Properties predicted by machine learning for real and hypothetical materials

Li4Ba3Cu2Ge2SiS12 in C2, C_S by an ML model of the study of a defect (r2SCAN, against HSE06's band edges) (remark: further charges may be stable) -> defect's formation energy in mid-gap, under the growth that favours it 4.05 eV
C7H3NO6U in P212121, Vac_O, under the most favorable growth conditions for the defect by ML-r2SCAN+rVV10 with HSE06 band edges (remark: further charges may be stable) -> formation energy with Fermi level in mid gap 1.84 eV